Output of a DFT surrogate:

## Ra₂Ba₂CN₄ (Pca2₁, no. 29)
ML-r2SCAN, without spin-orbit coupling, over all directions results
conduction-band effective mass: 0.60 mₑ

## ZrKRbTe₃ (C2/m, no. 12)
ML-r2SCAN+rVV10 results
conduction-band effective mass: 1.44 mₑ

## Ni₃Tc₄CuZn₄O₁₆ (P1, no. 1)
ML-r2SCAN+U results
conduction-band effective mass: 7.9 mₑ

## K2SnS3 (C2/m)
ML-r2SCAN+rVV10 results
conduction-band effective mass: 0.73 mₑ

## K2LaP2S7 (P21/c)
ML-r2SCAN+rVV10 results
conduction-band effective mass: 2.18 mₑ

## AuPtAsTe3 (P212121)
ML-r2SCAN results
conduction-band effective mass: 0.38 mₑ

## TiZn₁₆Si₇O₃₂ (I4̄, no. 82)
ML-r2SCAN results
conduction-band effective mass: 0.41 mₑ

## C₈H₁₂N₂O₅ (P1̄, no. 2)
ML-r2SCAN+rVV10 results
conduction-band effective mass: 7.3 mₑ

## CdTa₄Ca₇O₁₈ (Fm3̄m, no. 225)
ML-r2SCAN results
conduction-band effective mass: 1.07 mₑ

## K2Ac3Sc3Mn4O18 (P-6)
ML-r2SCAN+U results
conduction-band effective mass: 2.55 mₑ

## HI₂O₅F (P1, no. 1)
ML-r2SCAN+rVV10 results
conduction-band effective mass: 1.31 mₑ

## La₂O₂Te₃I₂ (P3̄m1, no. 164)
ML-r2SCAN+rVV10 results
conduction-band effective mass: 0.43 mₑ